Approximate values from a learned model for possibly hypothetical materials (not first-principles results)

Cu2CdSiTe4 (001) on Sr3GeO (010) by ML-r²SCAN+rVV10 (remark: this method failed a lab check) => work of separation 1.1 J/m²
CaAg (010) on nickel (111), coincidence cell 2 by ML-r²SCAN+rVV10 (remark: this method failed a lab check) => work of separation 2.3 J/m²
palladium (100) on BaMg2Bi2 (10-11) by ML-r²SCAN+rVV10 (remark: this method failed a lab check) => work of separation 2.3 J/m²
tetragonal yttrium disilicide (001) on silicon (110), coincidence cell 2 by ML-r²SCAN+rVV10 (remark: this method failed a lab check) => work of separation 2.0 J/m²
Fm-3m LaH2(111) on Pnma TiSi(001) by ML-r²SCAN+rVV10 (remark: this method failed a lab check) => work of separation 1.8 J/m²
Fm-3m NdSb(100) on F-43m CdSe(110) by ML-r²SCAN+rVV10 (remark: this method failed a lab check) => work of separation 0.6 J/m²
Fd-3m LaRu2(100) on Cmc21 Rb2Se3(110) by ML-r²SCAN+rVV10 (remark: this method failed a lab check) => work of separation 2.3 J/m²
barium telluride (100) on strontium molybdate (001) by ML-r²SCAN+rVV10 (remark: this method failed a lab check) => work of separation 0.5 J/m²
HfPdSn (110) on vanadium (111), coincidence cell 2 by ML-r²SCAN+rVV10 (remark: this method failed a lab check) => work of separation 3.8 J/m²
ScPd3 (110) on indium monoselenide (0001) [P63/mmc] by ML-r²SCAN+rVV10 (remark: this method failed a lab check) => work of separation 1.2 J/m²
tetragonal barium titanate (210) on cuprous oxide (110) by ML-r²SCAN+rVV10 (remark: this method failed a lab check) => work of separation 1.6 J/m²
NbAu2 (10-11) on ThRh3 (111), coincidence cell 2 by ML-r²SCAN+rVV10 (remark: this method failed a lab check) => work of separation 3.8 J/m²
AlInP2 (100) [zincblende (110)] on barium stannate (100) by ML-r²SCAN+rVV10 (remark: this method failed a lab check) => work of separation 1.6 J/m²
cesium tellurium chloride (100) on holmium monosulfide (100) by ML-r²SCAN+rVV10 (remark: this method failed a lab check) => work of separation 0.7 J/m²
titanium dioxide (100) [P42/mnm] on beryllium silicon nitride (010) by ML-r²SCAN+rVV10 (remark: this method failed a lab check) => work of separation 1.9 J/m²
Nb6C5 (021) on AlTi4N3 (0001) by ML-r²SCAN+rVV10 (remark: this method failed a lab check) => work of separation 4.4 J/m²